These calculated values have been blurred a little, so none is exact.

The approximate DFT-r2SCAN activation energy of diffusion for vacancy-mediated Ti diffusion on the Co sublattice in Co (P6<sub>3</sub>/mmc, hcp) is 2.40 eV.
Density functional theory with approximate DFT-r2SCAN puts the segregation energy from bulk Si<sub>0.5</sub>Ge<sub>0.5</sub> for substitutional Pb on Ge or Si sites at the Si<sub>0.5</sub>Ge<sub>0.5</sub>/Si(111) interface (areal density 0.65 × 10¹⁴ cm⁻²) (remark: the alloy is an ordered stand-in) at about -0.12 eV.
For reference, the approximate DFT-HSE06 metastable trap depth E<sub>c</sub> − E<sub>t</sub> (+/0) for a S-on-O substitution paired with a Mg-on-Si substitution (SO–MgSi) in α-quartz SiO<sub>2</sub> (P3<sub>2</sub>21) (remark: Mg_Si–S_O(+1) may not be converged) is 5.0 eV.
Approximate DFT-r2SCAN puts the maximum saddle-point energy of jumps in which the solute moves for vacancy-mediated S diffusion on the Si sublattice in SiC (F-43m, 3C, charge state +1, unpaired electrons: 1) at about 1.63 eV.
Within approximate r2SCAN (VASP, on a learned potential's structure, cutoff ev: 450, mesh ang: 24), the energy of segregation per defect for a Σ17(410) grain boundary in Ir, second form, with S in hole 1 and N for its roomy atom, in a 2-fold cell comes to about -1.26 eV.
The approximate DFT-r2SCAN functional places the metastable trap level E<sub>t</sub> − E<sub>v</sub> (+/0) for an Y-on-Ge substitution paired with an Al-on-Ge substitution (YGe–AlGe) in α-quartz GeO<sub>2</sub> (remark: Al_Ge–Y_Ge can rearrange into a lower defect) at about -0.55 eV.
For the barrier to migration along the (1 -1 0) plane of Ar hopping between interstitial positions in SrTiO<sub>3</sub> (I4/mcm, tetragonal, charge state 0), approximate DFT-r2SCAN yields about 1.50 eV.
Within approximate DFT-HSE06, the binding energy E<sub>b</sub> (positive means attraction) for neutral pair from neutral constituents for a Zn-on-Al substitution paired with a Hf-on-Al substitution (ZnAl–HfAl) in w-AlN comes to about 4.5 eV.
In approximate DFT-r2SCAN, the partition energy ΔE<sub>part</sub> (Si<sub>0.5</sub>Ge<sub>0.5</sub> − Ge) associated with substitutional Pb on Ge or Si sites at the Si<sub>0.5</sub>Ge<sub>0.5</sub>/Ge(001) interface (areal density 1.55 × 10¹⁴ cm⁻²) (remark: the alloy is an ordered stand-in) is 0.1 eV.
The approximate HSE06+SOC prediction for the E<sub>v</sub>(InAs<sub>0.125</sub>P<sub>0.875</sub>) - E<sub>v</sub>(In<sub>0.5</sub>Ga<sub>0.5</sub>As) of the InAs<sub>0.125</sub>P<sub>0.875</sub>/In<sub>0.5</sub>Ga<sub>0.5</sub>As heterojunction, coherently strained to (001)-oriented InAs<sub>0.125</sub>P<sub>0.875</sub> is about -0.29 eV.
Next is vacancy-mediated Sr diffusion on the Hf sublattice in HfO<sub>2</sub> (P2<sub>1</sub>/c, monoclinic, charge state -6) (remark: The guest and the vacancy have formal charges of one sign, so they may repel, and be kept together only by the definition), where approximate DFT-r2SCAN puts the upper bound for the barrier height of long-range 3-D migration at about 4.7 eV.
Method: approximate r2SCAN (VASP, relaxed, k points: 3); property: ΔΦ<sub>Bn</sub>; structure: P replacing Si in atomic plane 1 of the interface between amorphous Ti<sub>0.50</sub>Si<sub>0.50</sub> and Si (site 5, coordinated to 1 Ti and 4 Si, wide sample 6); value: about -0.05 eV.
With the approximate DFT-HSE06 functional, the metastable trap level E<sub>t</sub> − E<sub>v</sub> (-/2-) for a Mg-on-Ti substitution (MgTi) in rutile TiO<sub>2</sub> (P4<sub>2</sub>/mnm) (remark: sensitive to the host's soft mode) works out to about 0.4 eV.
